Surrogate-model predictions

estimated HSE06 predicts that S in place of one O atom next to a Zr atom occupying a Sn site in rutile SnO2 (remark: shallow levels aren't counted) has a +4/+2 level relative to the VBM of 0.94 eV.
estimated HSE06 gives S occupying one Ge site with C at a site normally held by Si as its nearest neighbour in zinc-blende SiGe (F-43m) (an ordered alloy) (remark: shallow levels aren't counted) a E(+1/0) − E_VBM of 0.52 eV.
ML-estimated HSE06 predicts that the Be_C-Be_C complex in diamond (remark: shallow levels aren't counted) has a ε(0/-1) − E_V of 1.9 eV.
ML-HSE06 predicts that substitutional C on the B site and the Ca-on-B substitution on neighbouring sites in h-BN (P63/mmc) (remark: shallow levels aren't counted) has a +1/0 ionization level above the VBM of 1.25 eV.
estimated HSE06 gives magnesium substituting for zinc beside carbon at an oxygen site in wurtzite ZnO (remark: shallow levels aren't counted) a transition level above valence band (0/-1) of 1.94 eV.
ML-HSE06 gives a nearest-neighbor pair of a carbon atom at an interstitial site and chlorine on the selenium site in 2H-WSe2 (remark: shallow levels aren't counted) a +3/+2 thermodynamic level (from VBM) of 0.16 eV.
estimated HSE06 gives the Li_B-Na_B pair in c-BAs (remark: shallow levels aren't counted) a 0/-1 thermodynamic level (from VBM) of 0.76 eV.
estimated HSE06 gives the nearest-neighbour pair of C occupying one O site and Hf occupying one La site in hexagonal La2O3 (remark: shallow levels aren't counted) a E(+7/+5) − E_VBM of 2.31 eV.
surrogate HSE06 gives Hf substituting for Si in the first coordination shell of substitutional Zr on the Si site in β-Si3N4 (P63/m) (remark: shallow levels aren't counted) a E(0/-1) − E_VBM of 4.07 eV.
estimated HSE06 predicts that substitutional Sn on the Mo sublattice next to a Na atom at an interstitial site in 2H-MoS2 (P63/mmc) (remark: shallow levels aren't counted) has a ε(0/-1) above the valence band maximum of 0.23 eV.
ML-HSE06 gives Ba in place of one Hf atom next to a N interstitial in monoclinic HfO2 (remark: shallow levels aren't counted) a ε(+1/0) − E_V of 1.65 eV.
surrogate HSE06 gives the 1NN complex of an extra K atom between lattice sites with an extra H atom between lattice sites in alpha-quartz SiO2 (P3221) (remark: shallow levels aren't counted) a thermodynamic 0/-2 level above the valence band of 7.69 eV.
ML-predicted HSE06 gives the Hf_Y-La_Y pair in cubic Y2O3 (remark: shallow levels aren't counted) a +1/0 level relative to the VBM of 5.12 eV.
ML-predicted HSE06 predicts that a Sn atom occupying a Ge site next to an extra, interstitial F atom in diamond-cubic Ge (Fd-3m) (remark: shallow levels aren't counted) has a +1/-1 level relative to the VBM of 0.12 eV.
ML-HSE06 gives Pd occupying one Si site and a single C atom replacing Si side by side in silicon (remark: shallow levels aren't counted) a E(0/-1) − E_VBM of 0.95 eV.
surrogate HSE06 gives Cd on Ga's site next to interstitial O in beta-Ga2O3 (C2/m) (remark: shallow levels aren't counted) a -1/-3 level, VBM-referenced of 3.59 eV.
ML-estimated HSE06 predicts that the As_N-O_i pair in wurtzite GaN (remark: shallow levels aren't counted) has a (+1/0) level measured from the valence band maximum of 0.98 eV.
ML-predicted HSE06 gives Al on Hf's site next to Sr on Hf's site in Hf0.5Zr0.5O2 in hafnia's polar orthorhombic form, with Hf and Zr in alternate (001) planes (remark: shallow levels aren't counted) a (-1/-3) level measured from the valence band maximum of 1.85 eV.
surrogate HSE06 predicts that a single Ti vacancy as a nearest neighbour of Si at a site normally held by Sr in antiferrodistortive SrTiO3 (remark: shallow levels aren't counted) has a position of the +2/-2 level above the VBM of 1.12 eV.
ML-predicted HSE06 gives the S_F-Sc_Ca complex in fluorite CaF2 (remark: shallow levels aren't counted) a transition level above valence band (+1/0) of 3.75 eV.
ML-predicted HSE06 gives substitutional Cl on the O site next to the Na_Al substitutional defect in alpha-Al2O3 (R-3c) (remark: shallow levels aren't counted) a +1/0 ionization level above the VBM of 1.14 eV.
ML-HSE06 predicts that C at a site normally held by O immediately neighbouring Mg occupying one Ti site in anatase TiO2 (remark: shallow levels aren't counted) has a 0/-1 charge-state transition energy above the VBM of 3.46 eV.
ML-HSE06 gives a nearest-neighbor pair of a potassium interstitial and interstitial germanium in rutile GeO2 (remark: shallow levels aren't counted) a transition level above valence band (+1/-1) of 3.66 eV.
ML-estimated HSE06 gives Ca on La's site next to Cl on O's site in rhombohedral LaAlO3 (remark: shallow levels aren't counted) an energy of the +3/+2 transition above the valence band top of 0.08 eV.
estimated HSE06 gives Sb on Ce's site next to Sc on Ce's site in cubic CeO2 (remark: shallow levels aren't counted) a ε(+2/0) − E_V of 0.8 eV.
ML-estimated HSE06 predicts that B on Zr's site next to Mg on Zr's site in m-ZrO2 (remark: shallow levels aren't counted) has a position of the 0/-1 level above the VBM of 1.18 eV.
ML-predicted HSE06 gives one Nb atom in place of a host Hf atom immediately neighbouring one B atom in place of a host Si atom in HfSiO4 (I41/amd) (remark: shallow levels aren't counted) a transition level for -1/-2 relative to the VBM of 5.56 eV.
ML-estimated HSE06 predicts that copper in place of one silicon atom next to gallium substituting for zirconium in ZrSiO4 (I41/amd) (remark: shallow levels aren't counted) has a transition level above valence band (-3/-4) of 4.32 eV.
ML-estimated HSE06 predicts that a single Ni interstitial next to the Ca-on-Mg substitution in periclase (MgO) (remark: shallow levels aren't counted) has a transition level for +3/+2 relative to the VBM of 0.4 eV.
estimated HSE06 gives S substituting for C directly beside Ag substituting for C in 4H-SiC (remark: shallow levels aren't counted) a location of ε(+2/+1) above the valence band edge of 0.69 eV.
ML-HSE06 gives a nearest-neighbor pair of substitutional tungsten on the silicon sublattice and substitutional carbon on the silicon sublattice in orthorhombic Si2N2O (remark: shallow levels aren't counted) a -1/-2 thermodynamic level (from VBM) of 5.16 eV.
ML-estimated HSE06 gives beryllium at an aluminum site next to sodium substituting for aluminum in wurtzite AlN (remark: shallow levels aren't counted) a ε(-1/-2) − E_V of 1.75 eV.